{"formula": "Ac₂Sc₂SiTe₈", "sg": "Cc", "case": "silicon self-interstitial (Siᵢ)", "xc": "ML-r2SCAN with HSE06 band edges", "remark": "further charges may be stable", "trap level Et − Ev (+1/0) [eV]": 0.7}
{"formula": "LaCuO2", "sg": "R-3m", "case": "C on O's site", "xc": "ML-HSE06", "remark": "further charges may be stable", "trap level Et − Ev (+1/0) [eV]": 1.4}
{"formula": "BaAgScSe₃", "sg": "P2₁/m", "case": "strontium replacing silver (Sr_Ag)", "xc": "ML-r2SCAN+rVV10 with HSE06 band edges", "remark": "further charges may be stable", "trap level Et − Ev (+1/0) [eV]": 1.4}
{"formula": "ordered Ba₀.₂₅Sr₀.₇₅O", "sg": "Cmmm", "case": "fluorine replacing oxygen (F_O)", "xc": "ML-HSE06", "remark": "further charges may be stable", "trap level Et − Ev (+1/0) [eV]": 4.2}
{"formula": "Cs2C2O4", "sg": "P21/c", "case": "N on O's site", "xc": "ML-r2SCAN with HSE06 band edges", "remark": "further charges may be stable", "trap level Et − Ev (+1/0) [eV]": 2.5}
{"formula": "strontium indate", "sg": "Fd3̄m", "case": "oxygen vacancy (V_O)", "xc": "ML-DD-RSH-CAM", "remark": "further charges may be stable", "trap level Et − Ev (+1/0) [eV]": 3.7}
{"formula": "copper scandium oxide", "sg": "R3̄m", "case": "hydrogen in an interstitial position (Hᵢ)", "xc": "ML-r2SCAN with HSE06 band edges", "remark": "further charges may be stable", "trap level Et − Ev (+1/0) [eV]": 1.3}
{"formula": "scandium phosphide", "sg": "F4̄3m", "case": "scandium self-interstitial (Scᵢ)", "xc": "ML-HSE06", "remark": "further charges may be stable", "trap level Et − Ev (+1/0) [eV]": 2.3}